Rough figures, taken from calculations and perturbed at random.

Evaluating the E_CBM - E(5+/4+) for N on O's site next to Si on Hf's site in monoclinic HfO2 (P21/c) (remark: N_O–Si_Hf(+5) can rearrange into a lower defect; N_O–Si_Hf(+4) has rearranged away from the named sites) with approximate HSE06 gives 5.64 eV.
Turning to the Zn_Sn–Zn_Sn pair in rutile SnO2 (remark: the host may rearrange around Zn_Sn–Zn_Sn(-2)), the approximate HSE06 E_CBM - E(2−/3−) amounts to about 0.82 eV.
Estimated E_CBM - E(2+/0) for the Zr_Ga–Sn_Ga pair in beta-Ga2O3 (remark: at or just beyond a band edge in HSE06) (approximate HSE06): about -0.48 eV.
The approximate HSE06 data give the E_CBM - E(−/2−) for the C_i–Sc_Si pair in 4H-SiC as about 0.92 eV.
The entry for the La_Zr–Ga_Zr pair in monoclinic ZrO2 (P21/c, no. 14) (remark: the host may rearrange around Ga_Zr–La_Zr(+1); a lower state of Ga_Zr–La_Zr(+1) may be missing; the host may rearrange around Ga_Zr–La_Zr(0)) records the approximate HSE06 E_CBM - E(+/0) as 4.9 eV.
The predicted E_CBM - E(2+/+) for the N_O–Ca_Hf pair in monoclinic HfO2 (P21/c, no. 14), using approximate HSE06, is about 3.7 eV.
In the approximate HSE06 description of the Ti_Hf–La_Hf pair in HfZrO4 (Pc, no. 7, ordered alloy structure), the E_CBM - E(0/−) is 5.35 eV.
Result for Si on Hf's site next to Si on Hf's site in HfO2 (Pca21) (remark: the host may rearrange around Si_Hf–Si_Hf(+2)), approximate HSE06 level, E_CBM - E(2+/+): 5.89 eV.
At the approximate HSE06 level, the E_CBM - E(+/−) for the H_i–S_O pair in monoclinic HfO2 (remark: a level of S_O–H_i may be missing) is about 1.11 eV.
